tetragonal VNi₃(101)/rhombohedral ZrCl₂(0001) interface | ML-r2SCAN+rVV10 with HSE06 band edges (remark: this method failed a lab check) | n-type Schottky barrier height 0.61 eV
Fm-3m Ag(100) on C2/m Y2Si2O7(110) | ML-r2SCAN+rVV10 with HSE06 band edges (remark: this method failed a lab check) | n-type Schottky barrier height 2.45 eV
tetragonal Ti₅Te₄(110)/orthorhombic LaBO₃(100) interface | ML-r2SCAN+rVV10 with HSE06 band edges (remark: this method failed a lab check) | n-type Schottky barrier height 2.30 eV
cubic NdS(100)/orthorhombic AlGaN₂(010) [wurtzite (10-10)] interface | ML-r2SCAN+rVV10 with HSE06 band edges (remark: this method failed a lab check; 4f levels left out) | n-type Schottky barrier height 1.74 eV
trigonal Ti₆O(0001)/monoclinic ZnSiO₃(100) interface | ML-r2SCAN+rVV10 with HSE06 band edges (remark: this method failed a lab check) | n-type Schottky barrier height 0.64 eV
P-3m1 ZrTe2(0001) on Ia-3 La2O3(110) | ML-r2SCAN+rVV10 with HSE06 band edges (remark: this method failed a lab check) | n-type Schottky barrier height 3.93 eV
cubic ScS(100)/monoclinic HfO₂(101̄) interface | ML-r2SCAN+rVV10 with HSE06 band edges (remark: this method failed a lab check) | n-type Schottky barrier height 1.02 eV
orthorhombic ZrSi(001)/cubic CaS(100) interface | ML-r2SCAN+rVV10 with HSE06 band edges (remark: this method failed a lab check) | n-type Schottky barrier height 0.82 eV